Every entry in this file is a machine-learned estimate of what the listed functional would return, not a calculated or measured result. Some random noise has been added.

The estimated r2SCAN result for the solute segregation energy (energy with the dopant at its preferred interface site less that with it in the semiconductor) of Ga at a site normally held by Ge at the interface that Ge(110) forms with ScSi (remark: an idealized interface) is -0.6 eV.
Applied to In substituting for Si at the buried interface of VN-covered Si(001) (remark: an idealized interface), estimated r2SCAN gives the bulk-to-interface transfer energy (dopant energy at the best interface site minus that in the semiconductor) as about -1.2 eV.
Method: estimated r2SCAN; property: best-site segregation energy (interface minus semiconductor interior); structure: the Ru interstitial at the Si(111) face beneath a layer of NbO (remark: an idealized interface); value: about -1.0 eV.
If estimated r2SCAN is used for Fe at an interstitial site in the interfacial region of BeAu/Si(001) (remark: an idealized interface), the resulting solute segregation energy (energy with the dopant at its preferred interface site less that with it in the semiconductor) is -1.46 eV.
As for one Ru atom in an interstitial position at the K/Si(111) interface (remark: an idealized interface), the interfacial dopant segregation energy with estimated r2SCAN comes out at -1.31 eV.
